Machine-learning estimates, not calculations

## cubic Pd3Sn(111)/hcp Os(0001) junction
ML-r²SCAN+rVV10 results
ideal work of separation: 3.98 J/m2

## Cmcm Pd3S(111) on P6/mmm VB2(10-11)
ML-r²SCAN+rVV10 results
ideal work of separation: 2.92 J/m2

## orthorhombic Te2SO7(010)/tetragonal RbN3(001) junction
ML-r²SCAN+rVV10 results
ideal work of separation: 0.32 J/m2

## trigonal Ge2As2Te5(0001)/cubic ZnSe(111)A junction
ML-r²SCAN+rVV10 results
ideal work of separation: 0.31 J/m2